Surrogate-model predictions

Fm-3m PtSn2(111) on P42/mnm TiO2(101) by estimated r2SCAN+rVV10 (remark: this method failed a lab check: work of separation) => work of separation 0.66 J m-2
Zr-terminated aluminium diboride-structured ZrB<sub>2</sub>(0001)/Pd(001) interface by estimated r2SCAN+rVV10 (remark: this method has passed no lab check, and failed one on pairs that react) => work of separation 5.73 J m-2
TaN(10-11) (P-6m2)/rhombohedral RbSmSe<sub>2</sub>(0001) stack by estimated r2SCAN+rVV10 (remark: this method failed a lab check: work of separation) => work of separation 0.4 J m-2
Tl(0001) on PdSi(111) (MnP structure) by estimated r2SCAN+rVV10 (remark: this method has passed no lab check, and failed one on pairs that react) => work of separation 1.38 J m-2
TiSi<sub>2</sub>(001) (Fddd)/β-Co(100) stack by estimated r2SCAN+rVV10 => work of separation 4.88 J m-2
α-Tl(10-10)/rhombohedral Ni<sub>3</sub>S<sub>2</sub>(01-12) stack by estimated r2SCAN+rVV10 => work of separation 1.67 J m-2
tetragonal CoSn<sub>2</sub>(110)/trigonal CaCd<sub>2</sub>Sb<sub>2</sub>(10-11) stack by estimated r2SCAN+rVV10 (remark: this method failed a lab check: work of separation) => work of separation 0.94 J m-2
orthorhombic Mo<sub>2</sub>C(111)/hexagonal Zr(10-11) stack by estimated r2SCAN+rVV10 => work of separation 4.47 J m-2
I-42d MgSiAs2(110) on Pnma Sr2Sn(001) by estimated r2SCAN+rVV10 => work of separation 1.06 J m-2
tetragonal ScPO<sub>4</sub>(100)/cubic ThO<sub>2</sub>(111) stack by estimated r2SCAN+rVV10 => work of separation 1 J m-2
cubic ScS(100)/face-centered cubic Au(111) stack by estimated r2SCAN+rVV10 => work of separation 1.85 J m-2
rhombohedral RbErO<sub>2</sub>(10-14)/cubic BaZrO<sub>3</sub>(110) stack by estimated r2SCAN+rVV10 => work of separation 1.03 J m-2
trigonal Cs<sub>2</sub>PtC<sub>2</sub>(11-20)/pyroxene-type BiGaO<sub>3</sub>(010) stack by estimated r2SCAN+rVV10 => work of separation 0.83 J m-2
FeB-structured ZrSi(210)/Mo(110) interface by estimated r2SCAN+rVV10 (remark: this method has passed no lab check, and failed one on pairs that react) => work of separation 4.3 J m-2
tetragonal Y<sub>2</sub>BiO<sub>2</sub>(101)/tetragonal Nb<sub>4</sub>O<sub>5</sub>(100) stack by estimated r2SCAN+rVV10 => work of separation 2.47 J m-2
Nb(110) on OsO2(101) (rutile structure) by estimated r2SCAN+rVV10 (remark: this method has passed no lab check, and failed one on pairs that react) => work of separation 4.6 J m-2
tetragonal TiSb<sub>2</sub>(110)/3C-Ag(100) stack by estimated r2SCAN+rVV10 => work of separation 1.71 J m-2
face-centered cubic Al(100)/tetragonal CaMoO<sub>4</sub>(001) stack by estimated r2SCAN+rVV10 (remark: this method failed a lab check: work of separation) => work of separation 0.84 J m-2
B-terminated CuAl2-structured Mo<sub>2</sub>B(001)/Mo(110) interface by estimated r2SCAN+rVV10 (remark: this method has passed no lab check, and failed one on pairs that react) => work of separation 5.39 J m-2
cubic PrB<sub>6</sub>(111)/monoclinic MoO<sub>2</sub>(10-1) stack by estimated r2SCAN+rVV10 => work of separation 1.79 J m-2
pyrite-type PdAs<sub>2</sub>(110)/half-Heusler ZrCoBi(110) stack by estimated r2SCAN+rVV10 (remark: this method failed a lab check: work of separation) => work of separation 2.41 J m-2
hexagonal TaSi<sub>2</sub>(0001)/TaN(10-10) (P-6m2) stack by estimated r2SCAN+rVV10 => work of separation 2.62 J m-2
A15 Nb<sub>3</sub>Te(110)/hexagonal LiO(11-20) stack by estimated r2SCAN+rVV10 (remark: this method failed a lab check: work of separation) => work of separation 6.94 J m-2
orthorhombic Ge<sub>2</sub>ON<sub>2</sub>(110)/rhombohedral BiAlO<sub>3</sub>(11-20) stack by estimated r2SCAN+rVV10 => work of separation 2.13 J m-2